Estimated by a model fitted to DFT

Within ML-predicted r2SCAN+rVV10, CuZn(110) on yttrium orthoaluminate (100) (remark: this method failed a lab check: a work of adhesion's change between two substrates) is found to have a work of interfacial separation per unit area of 1.1 J/m^2.
Within ML-predicted r2SCAN+rVV10, Pm-3m TiRe(110) on Pmc21 AlGaN2(100) [wurtzite (11-20)] (remark: this method failed a lab check: work of separation) is found to have an interface separation energy of 3.1 J/m^2.
Within ML-predicted r2SCAN+rVV10, Pnma Sb2Se3(100) on Fm-3m SrF2(110) is found to have an interface separation energy of 0.2 J/m^2.
the palladium diarsenide (110) [Pa$\bar{3}$]/sodium bromide (100) [Fm$\bar{3}$m] interface was studied in ML-predicted r2SCAN+rVV10 (remark: this method failed a lab check: work of separation), where its interface separation energy equals 0.3 J/m^2.
the thallium(10$\bar{1}$1) [P6$_3$/mmc]/iron platinum (001) [P4/mmm] interface was studied in ML-predicted r2SCAN+rVV10, where its interface separation energy equals 2.4 J/m^2.
platinum(001) on Ti-terminated titanium diboride (0001) was studied in ML-predicted r2SCAN+rVV10 (remark: this method has passed no lab check, and failed one on pairs that react), where its work of interfacial separation per unit area equals 7.2 J/m^2.
the cobalt monoboride (210) [Pnma]/yttrium monoselenide (100) [Fm$\bar{3}$m] interface was studied in ML-predicted r2SCAN+rVV10, where its interface separation energy equals 2.4 J/m^2.
the iron rhodium (110) [Pm$\bar{3}$m]/Mg$_3$NF$_3$(100) [Pm$\bar{3}$m] interface was studied in ML-predicted r2SCAN+rVV10 (remark: this method failed a lab check: work of separation), where its interface separation energy equals 1.8 J/m^2.